Machine-learning estimates, not calculations

## beta-Si3N4 (space group P63/m), Zr on Si's site next to interstitial Na
ML-HSE06 results
complex binding energy, Zr_Si(-1) + Na_i(+1) → Zr_Si–Na_i(0): 1.02 eV

## β-Ga2O3, single Co interstitial adjacent to the Si-on-Ga substitution
ML-HSE06 results
binding energy, neutral complex from neutral partners: -0.46 eV

## 2H-WS2, La_W substitutional defect with an extra H atom between lattice sites as its nearest neighbour
ML-HSE06 results
binding energy at E_F = the conduction band's bottom: 0.82 eV

## alpha-quartz GeO2 (space group P3121), complex of an extra, interstitial Co atom and an extra, interstitial H atom
ML-estimated HSE06 results
binding energy (positive if they attract) (between neutral defects): 2.69 eV

## wurtzite GaN (space group P63mc), substitutional P on the N sublattice beside Hf replacing a Ga atom
ML-estimated HSE06 results
pair binding energy at total charge +1: -0.22 eV

## fluorite CaF2, Al on Ca's site next to C on Ca's site
ML-HSE06 results
pair binding energy at total charge +3: 0.26 eV

## zinc-blende GaAs, In on Ga's site next to interstitial Co
ML-HSE06 results
complex binding energy, In_Ga(0) + Co_i(+1) → In_Ga–Co_i(+1): 0 eV

## monoclinic ZrO2, nearest-neighbour pair of the K_Zr substitutional defect and Fe occupying one Zr site
ML-HSE06 results
binding energy of the complex formed via Fe_Zr(0) + K_Zr(+1) → Fe_Zr–K_Zr(+1): 0.99 eV

## h-BN, nearest-neighbor pair of a potassium interstitial and interstitial beryllium
surrogate HSE06 results
binding energy (positive if they attract) (Fermi level at the conduction band's bottom): 1.05 eV

## bixbyite Sc2O3, extra Mn atom between lattice sites immediately neighbouring Cl substituting for O
ML-predicted HSE06 results
complex binding energy for total charge -2: 0.4 eV

## diamond-cubic Ge (space group Fd-3m), complex of substitutional sodium on the germanium sublattice and a Ta_Ge substitution
ML-estimated HSE06 results
binding energy when E_F lies at the conduction band's bottom: 1.14 eV

## zinc-blende GaP (space group F-43m), nearest-neighbour pair of a single Sc atom replacing Ga and S at a site normally held by P
ML-HSE06 results
binding energy at E_F = the conduction band's bottom: 0.24 eV

## 4H-SiC, nearest-neighbor pair of an Au_Si substitution and silver substituting for silicon
surrogate HSE06 results
binding energy (attraction positive) for Ag_Si(+1) + Au_Si(0) → Ag_Si–Au_Si(+1): 0.52 eV

## α-quartz SiO2, B at a site normally held by Si immediately neighbouring the Fe-on-Si substitution
estimated HSE06 results
binding energy (Fermi level at the conduction band's bottom): -0.82 eV

## tetragonal SnO, niobium atom occupying a tin site next to an yttrium atom occupying a tin site
ML-HSE06 results
association energy for Nb_Sn(+1) + Y_Sn(+1) → Nb_Sn–Y_Sn(+2): -0.16 eV

## bulk 2H-WSe2, W_Se-W_Se pair
ML-HSE06 results
defect-pair binding energy for W_Se(0) + W_Se(0) + h⁺ → W_Se–W_Se(+1): 0.03 eV

## rutile SnO2, nearest-neighbor pair of gallium in place of one tin atom and beryllium substituting for tin
ML-estimated HSE06 results
binding energy (positive if they attract) (Be_Sn(-2) + Ga_Sn(-1) → Be_Sn–Ga_Sn(-3)): -0.67 eV

## 2H-MoS2, Mo monovacancy next to the N_i defect
estimated HSE06 results
binding energy (positive if they attract) (between neutral defects): 2.44 eV

## diamond, substitutional O on the C sublattice beside Au at a C site
ML-estimated HSE06 results
charge-neutral pair binding energy: 5.13 eV

## wurtzite ZnO (space group P63mc), P-on-O substitution paired with Cu at a site normally held by Zn at nearest-neighbour distance
ML-predicted HSE06 results
binding energy (positive if they attract) (Cu_Zn(0) + P_O(+3) → Cu_Zn–P_O(+3)): 1.33 eV

## CuAu-I ordered InGaAs2, Ti_In substitution paired with a C_i interstitial, an ordered alloy
estimated HSE06 results
binding energy associated with Ti_In(+1) + C_i(0) → Ti_In–C_i(+1): 0.49 eV

## zinc-blende GaSb (space group F-43m), Cl substituting for Sb in the first coordination shell of an extra K atom between lattice sites
estimated HSE06 results
binding energy for E_F pinned at the valence band's top: -0.27 eV

## SiGe, ordered as zinc blende (the real alloy is random), As on the Si sublattice adjacent to a single C interstitial
ML-HSE06 results
reaction energy gain for As_Si(+1) + C_i(-2) → As_Si–C_i(-1): 0.97 eV

## ferroelectric orthorhombic HfO2, Y_Hf-O_i pair
surrogate HSE06 results
binding energy (positive if they attract) (Y_Hf(-1) + O_i(+2) → Y_Hf–O_i(+1)): 0.73 eV

## diamond cubic Si, single Zn atom replacing Si paired with one Sb atom in place of a host Si atom at nearest-neighbour distance
surrogate HSE06 results
neutral complex dissociation energy: 1.69 eV

## bixbyite In2O3, first-neighbour pair formed by the Ge_In substitutional defect and Ca substituting for In
surrogate HSE06 results
energy gain upon Ca_In(-1) + Ge_In(+1) → Ca_In–Ge_In(0): 0.55 eV

## wurtzite AlN, complex of substitutional As on the N site and a single Zr atom replacing Al at nearest-neighbour separation
surrogate HSE06 results
stabilization energy of the pair in As_N(0) + Zr_Al(-1) → As_N–Zr_Al(-1): 0.69 eV

## wurtzite BeO, Y on the Be site next to an extra, interstitial Na atom
ML-estimated HSE06 results
defect-pair binding energy for Y_Be(-1) + Na_i(+1) → Y_Be–Na_i(0): 2.34 eV

## tetragonal SrTiO3 (space group I4/mcm), nearest-neighbor pair of an extra, interstitial nitrogen atom and a Li_i interstitial
ML-predicted HSE06 results
defect-pair binding energy for Li_i(+1) + N_i(-1) → Li_i–N_i(0): 0.18 eV

## bixbyite Y2O3, Be on Y's site next to interstitial N
ML-estimated HSE06 results
fixed-charge binding energy (q = +3): 1.97 eV

## Hf0.5Zr0.5O2 in hafnia's polar orthorhombic form, with Hf and Zr in alternate (001) planes, Hf vacancy beside Cu replacing a Hf atom
ML-HSE06 results
binding energy in the neutral charge state: 1.26 eV

## orthorhombic Si2N2O, In on Si's site next to Ti on Si's site
ML-predicted HSE06 results
binding energy (positive if they attract) (between neutral defects): 0.28 eV